Approximate values from a learned model for possibly hypothetical materials

Within ML-r2SCAN, Dy$_{2}$NbGaMo$_{2}$Os$_{4}$W$_{4}$ (space group P$\bar{4}$m2, No. 115) is found to have a C$_{11}$ of 379 GPa.
Sc$_{2}$CuAg$_{8}$ (space group P4/mmm, No. 123) was studied in ML-r2SCAN, where its ε″ (interband, 1 eV) equals 30.
Within ML-r2SCAN, Hf$_{2}$CoNi$_{3}$Rh (space group I$\bar{4}$, No. 82) is found to have a reflectance (λ = 650 nm) of 59 %.
Within ML-r2SCAN shifted to the HSE06 gap, ZnSO$_{4}$ (space group Cmcm, No. 63) is found to have a predicted absorption edge offset above E$_{g}$ of 1.34 eV.
Within ML-r2SCAN+rVV10, C13H21NO4Cl (space group C2) is found to have an atomic volume of 8.5 Å^3/atom.
Within ML-r2SCAN+rVV10, ScTl$_{2}$Bi$_{2}$P$_{4}$Se$_{14}$ (space group Cc, No. 9) (calculated at 300 K) is found to have a lattice thermal conductivity κ$_{L}$ of 0.4 W/(m·K).
SrYb(AuN2)Cl2 (space group C2) was studied in ML-HSE06, where its predicted E$_{g}$ (direct) equals 2.3 eV.
Within ML-r2SCAN+rVV10, Ba4CaS5 (space group R-3m) (at 300 K) is found to have a lattice thermal conductivity along [001] of 3.4 W/(m·K).